Task: estimate the ML-r²SCAN result for Ti3VRh2 (space group P-421m).
Answer: bulk modulus K 179 GPa

Q: What does ML-HSE06 + spin-orbit coupling give for the CdSSe (Se content 43.75%)–In0.25Al0.75As0.875P0.125 heterointerface, strained to InP (001) (remark: this method failed a lab check)?
A: The band offset VBM(first layer) − VBM(second layer) is -0.79 eV.

Q: What does ML-r²SCAN+rVV10 give for Ti3PtN (space group R-3c)?
A: The plasma frequency ωp is 2.90 eV.

Task: estimate the ML-r²SCAN result for CuAsO4 (space group Pnma).
Answer: ΔEf -0.93 eV per atom

Task: estimate the ML-r²SCAN+rVV10 with HSE06 band edges result for P6/mmm TaB2(10-11) on R-3m KNdTe2(0001) (remark: this method failed a lab check; 4f levels left out).
Answer: n-SBH 1.78 eV

Q: What does ML-r²SCAN+rVV10 give for MgSc2Te4 (space group C2/m) (temperature: 300)?
A: The isotope-pure κph at room temperature, averaged over directions (BTE, r2SCAN) is 3.00 W m⁻¹ K⁻¹.

Task: estimate the ML-r²SCAN+U+rVV10 result for SrBiFeVO6 (space group R3).
Answer: ΔEf -2.23 eV per atom

Q: What does ML-r²SCAN give for the VB2/Si(111) metal-semiconductor junction, with segregated S?
A: The interface energy is 1.30 J m-2.

Q: What does ML-r²SCAN+rVV10 with HSE06 band edges give for the Mo5Si3(110)/InOF(101) interface (remark: this method failed a lab check)?
A: The n-SBH is -0.26 eV.

Q: What does ML-r²SCAN+rVV10 with HSE06 band edges give for 1L GaS contacted by Cu(110) (remark: this method failed a lab check)?
A: The n-SBH is 0.51 eV.

Task: estimate the ML-r²SCAN, quasi-harmonic to first order result for CeCa2O4 (space group Pbam).
Answer: r2SCAN-calculated average linear thermal expansivity at room temperature 11.1 ppm/°C

Task: estimate the ML-r²SCAN+rVV10 result for ZnTe(110) on LiH(100) (remark: this method failed a lab check).
Answer: work of interfacial separation 0.20 J m-2

Q: What does an ML model of a dielectric-dependent hybrid + spin-orbit coupling give for the β-(Al0.75Ga0.25)2O3–β-AlGaO3 heterointerface, strained to β-Al0.25Ga1.75O3 (−201) (remark: this method failed a lab check)?
A: The band offset VBM(first layer) − VBM(second layer) is -0.17 eV.

Task: estimate the ML-r²SCAN+rVV10 result for InAs(110) on BaSnF6(11-20) (remark: this method failed a lab check).
Answer: work of interfacial separation 0.34 J m-2

Task: estimate the ML-r²SCAN+U result for ZnMn2P4O14 (space group P-1).
Answer: average electron effective mass 2.67 mₑ

Task: estimate the ML-r²SCAN result for TaInSb (space group F-43m).
Answer: ρ(300 K) 67 micro-ohm cm